# A fitted model's guesses for known or invented materials

Compound & Symmetry & System & Method & Remark & Result \\
\hline
Ca9Ni11O30 & I4/mmm & (105) surface, from the bulk band edges & ML-HSE06 & - & ionisation energy 6.25 eV \\
cubic SrS(100) covered by trigonal Zr$_{5}$Te$_{6}$(10$\bar{1}$1) & - & - & ML-r²SCAN+rVV10 with HSE06 band edges & this method failed a lab check & n-type Schottky barrier height 1.14 eV \\
Sr3LuHfGa3O11 & P21/c & - & ML-r2SCAN & - & CBM effective mass 0.43 m_0 \\
amorphous GeSbTeSe (atomic ratio Ge:Sb:Te:Se = 29:25:31:15) & - & - & ML-r²SCAN with HSE06's shift & a learned potential made the glass; this method failed a lab check & estimated Tauc bandgap E$_{g}$ 0.49 eV \\
amorphous FeNiB (atomic ratio Fe:Ni:B = 67:15:18) & - & - & ML-r2SCAN & a learned potential made the glass & formation energy 0.03 eV per atom \\
La0.5Y0.5ScO3/KTaO3 on SrTiO3(001) & - & - & an ML model of a dielectric-dependent hybrid + spin-orbit coupling & this method failed a lab check & valence-band edge of La$_{0.5}$Y$_{0.5}$ScO$_{3}$ above that of KTaO$_{3}$ 0.22 eV \\
Sr3CaLa3YGe4 & Pmc21 & - & ML-r2SCAN & - & α$_{V}$/3 at 300 K 13.0 10⁻⁶/K \\
amorphous Si59Al41 oxynitride with 24% N & - & - & ML-r2SCAN & a learned potential made the glass & formation energy -2.47 eV per atom \\
amorphous Ni68Mg21Si11 oxide & - & - & ML-r2SCAN & a learned potential made the glass & DC dielectric constant 10.7 \\
Sc3Ga3Cu2O12 & P-1 & (010) surface, from the bulk band edges & ML-r²SCAN+U & - & ionisation energy 6.88 eV \\
CuMn$_{4}$Se$_{8}$ & No. 216 & - & ML-PBEsol & - & electron-phonon resistivity at 300 K 83 micro-ohm cm \\
Ba4Ca2Y2Rh5O20 & P4/mmm & - & ML-r2SCAN & - & B$_{0}$ 152 GPa \\